Within ML-r2SCAN with HSE06's shift, amorphous 83SiO₂-17B₂O₃ (mol%) (remark: a learned potential made the glass; this method failed a lab check) is found to have a predicted optical band gap (Tauc) of 8.22 eV.
amorphous Au73Si27 oxynitride with 50% N was studied in ML-r2SCAN with HSE06's shift (remark: a learned potential made the glass; this method failed a lab check), where its predicted optical band gap (Tauc) equals 2.49 eV.
amorphous Ta80Ni20 oxide was studied in ML-r2SCAN with HSE06's shift (remark: a learned potential made the glass; this method failed a lab check), where its predicted optical band gap (Tauc) equals 4.58 eV.
Within ML-r2SCAN with HSE06's shift, a-Ge₂₆Ag₂₆Te₄₈ (remark: a learned potential made the glass; this method failed a lab check) is found to have a predicted optical band gap (Tauc) of 0.39 eV.
Within ML-r2SCAN with HSE06's shift, a-Si₉Se₅₆Te₃₅ (remark: a learned potential made the glass; this method failed a lab check) is found to have a predicted optical band gap (Tauc) of 0.91 eV.
Within ML-r2SCAN with HSE06's shift, amorphous 56ZrO₂-23MgO-21TiO₂ (mol%) (remark: a learned potential made the glass; this method failed a lab check) is found to have a predicted optical band gap (Tauc) of 4.49 eV.
a-Si₀.₆₉La₀.₃₁O₁.₀₀₁N₀.₅₆₃ was studied in ML-r2SCAN with HSE06's shift (remark: a learned potential made the glass; this method failed a lab check), where its predicted optical band gap (Tauc) equals 4.72 eV.
Within ML-r2SCAN with HSE06's shift, amorphous Fe58La29Zr13 oxide (remark: a learned potential made the glass; this method failed a lab check) is found to have a predicted optical band gap (Tauc) of 4.24 eV.
amorphous P33Ta22Se45 was studied in ML-r2SCAN with HSE06's shift (remark: a learned potential made the glass; this method failed a lab check), where its predicted optical band gap (Tauc) equals 1.56 eV.
amorphous Hf69Si20Co11 oxynitride with 26% N was studied in ML-r2SCAN with HSE06's shift (remark: a learned potential made the glass; this method failed a lab check), where its predicted optical band gap (Tauc) equals 3.79 eV.
amorphous Cr59Zr21La20 oxide was studied in ML-r2SCAN with HSE06's shift (remark: a learned potential made the glass; this method failed a lab check), where its predicted optical band gap (Tauc) equals 3.92 eV.
a-Ga₄₁S₃₄Te₂₅ was studied in ML-r2SCAN with HSE06's shift (remark: a learned potential made the glass; this method failed a lab check), where its predicted optical band gap (Tauc) equals 1.36 eV.
a-Ga₁₈Sn₆Te₇₆ was studied in ML-r2SCAN with HSE06's shift (remark: a learned potential made the glass; this method failed a lab check), where its predicted optical band gap (Tauc) equals 0.55 eV.
Within ML-r2SCAN with HSE06's shift, amorphous Ta60Hf22Sc14Si4 oxide (remark: a learned potential made the glass; this method failed a lab check) is found to have a predicted optical band gap (Tauc) of 4.82 eV.
Within ML-r2SCAN with HSE06's shift, amorphous Zr63Sr37 oxide (remark: a learned potential made the glass; this method failed a lab check) is found to have a predicted optical band gap (Tauc) of 5.27 eV.
Within ML-r2SCAN with HSE06's shift, amorphous Si13P6Te46Se35 (remark: a learned potential made the glass; this method failed a lab check) is found to have a predicted optical band gap (Tauc) of 0.89 eV.
amorphous Ta82La18 oxide was studied in ML-r2SCAN with HSE06's shift (remark: a learned potential made the glass; this method failed a lab check), where its predicted optical band gap (Tauc) equals 4.76 eV.
a-Ge₁₄Se₆₇S₁₉ was studied in ML-r2SCAN with HSE06's shift (remark: a learned potential made the glass; this method failed a lab check), where its predicted optical band gap (Tauc) equals 1.76 eV.
Within ML-r2SCAN with HSE06's shift, amorphous Zn48Ti29Ta23 oxide (remark: a learned potential made the glass; this method failed a lab check) is found to have a predicted optical band gap (Tauc) of 4.24 eV.
amorphous Si80Al20 oxynitride with 9% N was studied in ML-r2SCAN with HSE06's shift (remark: a learned potential made the glass; this method failed a lab check), where its predicted optical band gap (Tauc) equals 6.39 eV.
a-Si₀.₅₇Y₀.₃₈W₀.₀₅O₁.₅₉₄N₀.₁₇₇ was studied in ML-r2SCAN with HSE06's shift (remark: a learned potential made the glass; this method failed a lab check), where its predicted optical band gap (Tauc) equals 4.83 eV.
Within ML-r2SCAN with HSE06's shift, amorphous 48.4B₂O₃-43.8SiO₂-7.8Nb₂O₅ (mol%) (remark: a learned potential made the glass; this method failed a lab check) is found to have a predicted optical band gap (Tauc) of 5.17 eV.
Within ML-r2SCAN with HSE06's shift, a-Zn₃₁In₁₀Te₅₉ (remark: a learned potential made the glass; this method failed a lab check) is found to have a predicted optical band gap (Tauc) of 1.19 eV.
a-Hf₀.₉₅Nb₀.₀₅O₁.₀₇₇N₀.₆₃₂ was studied in ML-r2SCAN with HSE06's shift (remark: a learned potential made the glass; this method failed a lab check), where its predicted optical band gap (Tauc) equals 3.31 eV.